Estimates, from a fitted model

Columns: ML-estimated highest zone-centre phonon frequency [cm-1]; ML-estimated heat of formation [eV/atom]; ML-estimated coefficient of thermal conductivity [W/(cm K)]; ML-estimated melting point [K]
ClFeKLiO5 (P-1, No. 2) | 1100, -1.2, 0.021, 786
Ti0.7Zr0.3SiO4 | 1000, -3.3, 0.061, 1902
As4Cl11N3 | 1000, -0.44, 0.010, 290
AgBi2Cl9Li2 | 320, -1.3, 0.0040, 624
As1.41Mg2O7P0.59 | 1100, -2.4, 0.037, 1446
F6RuSr (Cmme, No. 67) | 640, -2.8, 0.015, 925
Br6K2Pb | 200, -1.3, 0.0048, 700
Al4Gd2O9 | 880, -3.6, 0.078, 2192
CoIO | 600, -0.8, 0.043, 1086
RbCl·2H2O | 3200, -1.3, 0.012, 517
Cs2F4Pt | 510, -2.3, 0.009, 882
Ni2O2SSeSr2 (P3m1, No. 156) | 630, -1.8, 0.023, 1581
BaMg2Pd | 240, -0.44, 0.20, 951
Ir0.2Co0.8O2 | 770, -1.1, 0.12, 1256
H9MnRb2 (P-62m, No. 189) | 1900, -0.12, 0.017, 576
Im-3 TbRu4Sb12 | 240, -0.34, 0.022, 1390
Au2S3 | 410, 0.00, 0.031, 761
Sr2CuCl1.5Br0.5O2 | 550, -2.4, 0.028, 1365
CdEu2Sb2 | 160, -1.0, 0.010, 1366
As2Br9Cs3 | 240, -1.2, 0.0036, 868
Rb3NiH5 | 1500, -0.27, 0.016, 704
TiSi0.0768C0.8832 (Fm-3m, No. 225) | 670, -1.0, 0.31, 3027
EuFeS3 | 370, -1.3, 0.018, 1350
AgH4OV | 2100, -0.45, 0.020, 702